A fitted model's guesses for possibly hypothetical materials (not first-principles results)

[ML-r2SCAN+rVV10 with HSE06 band edges] trigonal Ge₂As₂Te₅(0001) with a cubic LiBr(100) overlayer: valence band offset of the film with respect to the substrate = -2.35 eV
[ML-DFT (r2SCAN)] a-Ni–Ca–P (62 at.% Ni, 13 at.% Ca and 25 at.% P) (remark: a learned potential made the glass; the modulus is about 15% above a fully relaxed glass's): modulus of elasticity = 97 GPa
[ML-DFT (r2SCAN)] Co₈Ir(1 0 1) surface (space group I4/mmm, #139): meta-GGA (r2SCAN) adsorption energy for *O = -0.44 eV
[ML-DFT (r2SCAN)] glassy Sn₀.₅₆Bi₀.₄₄Ox (remark: a learned potential made the glass): total dielectric constant (electronic + ionic) = 19.8
[ML-DFT (r2SCAN)] Ti with Bi in solid solution (550 K): grain boundary segregation free energy = -0.39 eV
[ML-r2SCAN and r2SCAN+rVV10] Cd₂AlAsS₂ (space group Ima2, #46): ε_inf = 6.40
[ML-DFT (r2SCAN)] K₄ZnSnSb₂Se₂ (space group Pccm, #49), temperature: 300: isotope-pure κ_ph at T = 300 K, averaged over directions (BTE, r2SCAN) = 1.08 W/(m K)
[ML-DFT (r2SCAN)] Mg₃Au/a-HfO₂ interface, with 4.5 O/nm² at the interface (remark: a learned potential made the glass; this method failed a lab check): WF_eff = 3.55 eV
[an ML model of a dielectric-dependent hybrid + SOC] β-Al₀.₂₅Ga₁.₇₅O₃/β-Al₀.₂₅In₀.₅Ga₁.₂₅O₃ heterojunction, pseudomorphic on β-Ga₂O₃(001) (remark: this method failed a lab check): conduction band offset of the second layer with respect to the first layer = -0.39 eV
[ML-r2SCAN+rVV10] Ni(001) coating on BeAl₂O₄(101) (remark: this method failed a lab check): interface separation energy = 1.71 J/m2
[ML-DFT (r2SCAN)] glassy Al-La-Hf-Y-O-N (cation ratio Al:La:Hf:Y = 54:30:10:6, N/(N+O) = 0.39) (remark: a learned potential made the glass): total dielectric constant (electronic + ionic) = 17.2
[ML-DFT (r2SCAN)] CuPtSbS₂ (space group Cmc2₁, #36): ΔH_f = -0.41 eV atom⁻¹